Machine-learning estimates (not simulated directly):

| Formula | Symmetry | System | Method | Remark | Result |
|---|---|---|---|---|---|
| InSb–Cd0.5Zn0.5S heterointerface, pseudomorphic on In0.8125Al0.1875Sb(001) | - | - | ML-HSE06 + SOC | this method failed a lab check | conduction band step from the first layer to the second layer -0.31 eV |
| ordered Mg0.5Cd0.5Te | Pmc21 | Mg on the Cd site, in the growth regime where the defect forms most readily | ML-r2SCAN+rVV10 with HSE06 band edges | further charges may be stable | defect formation energy at mid-gap -0.01 eV |
| amorphous Hf22Y13.6Si2.3O48.5N13.7 | - | - | ML-r²SCAN | a learned potential made the glass | low-frequency dielectric constant 20.1 |
| amorphous cobalt-boron-phosphorus (28 at.% Co, 36 at.% B and 36 at.% P) | - | - | ML-r²SCAN | a learned potential made the glass; the modulus is about 15% above a fully relaxed glass's | Young's modulus E 151 GPa |
| Al4Ga2Cu4O11 | P-3m1 | - | ML-PBEsol+U | - | low-frequency dielectric constant 9.6 |
| Ag2HfSc (3 1 1) surface | Fm-3m | - | ML-PBEsol | - | surface energy 1.59 J m-2 |
| amorphous arsenic-antimony-selenium (13 at.% As, 32 at.% Sb and 55 at.% Se) | - | - | an ML model of a learned potential | - | ρ 5.00 g cm⁻³ |
| amorphous silver-silicon-sulfur (31 at.% Ag, 34 at.% Si and 35 at.% S) | - | - | ML-r2SCAN+rVV10 | a learned potential made the glass | ρ 4.61 g cm⁻³ |
| NaGe2Bi3Cl2O8 (1 0 0) surface | Amm2 | - | ML-PBEsol | - | surface energy 0.49 J m-2 |
| ZrNi2Si2/GaN(0001) Schottky contact | - | - | ML-r2SCAN with HSE06 band edges | this method failed a lab check | electron injection barrier 0.47 eV |
| Cs3LaDy2Te6 | C2/m | - | ML-r2SCAN+rVV10 | - | me* 0.49 m₀ |
| TiNi2Ga on SiGe(110) | - | - | ML-r2SCAN with HSE06 band edges | this method failed a lab check | electron injection barrier 0.55 eV |
| InP–MgTe0.5625Se0.4375 heterointerface, pseudomorphic on GaSb(001) | - | - | ML-HSE06 + SOC | this method failed a lab check | conduction band step from the first layer to the second layer 1.17 eV |
| Ti2Pd/O-terminated diamond(110) Schottky contact | - | - | ML-r2SCAN with HSE06 band edges | this method failed a lab check | electron injection barrier 2.78 eV |
| AlP0.5625As0.4375–In0.0625Al0.75Ga0.1875As heterointerface, pseudomorphic on In0.125Ga0.875As(110) | - | - | ML-HSE06 + SOC | this method failed a lab check | valence band step from the second layer to the first layer -0.30 eV |
| RbPb2IBr4 | I4/mcm | - | ML-r2SCAN+rVV10 | - | compression modulus 21.4 GPa |